Estimates from a network trained on simulations for materials that may not exist

Crystal & Space group & Functional & Remark & Result \\
\hline
Si1−xGex (x = 0.53125)/InxGa1−xP (x = 0.5) on a (001) GaAs substrate & - & ML-HSE06 with spin–orbit coupling & this method failed a lab check & conduction band discontinuity ΔEc (positive if higher in In0.5Ga0.5P) 0.37 eV \\
Si–Sb–Te glass (43 at.% Si, 24 at.% Sb and 33 at.% Te) & - & ML-r²SCAN with HSE06's shift & a learned potential made the glass; this method failed a lab check & estimated Tauc-plot optical bandgap 0.67 eV \\
monoclinic Ag11Cr6O24 & #12 & ML-r²SCAN+U & - & plasma frequency 0.54 eV \\
Ga–As–S glass (8 at.% Ga, 18 at.% As and 74 at.% S) & - & ML-r²SCAN+D3 & a learned potential made the glass & formation energy -0.09 eV/atom \\
GaAs/In0.5625Al0.25Ga0.1875As0.1875P0.8125 on a (001) GaAs substrate & - & ML-HSE06 with spin–orbit coupling & this method failed a lab check & valence band discontinuity ΔEv (positive if higher in GaAs) 0.44 eV \\
Sc2Pt on c-BN(001) & - & ML-r²SCAN with HSE06 band edges & this method failed a lab check & Schottky barrier Φn 3.42 eV \\
monoclinic Cs3Rb9Sc4Ga12O30 & #5 & ML-r²SCAN & - & heat of formation -2.31 eV/atom \\
monoclinic CaPr2PuO6 & #14 & ML-HSE06 & without LO-TO splitting & highest Γ-point phonon frequency 607 cm⁻¹ \\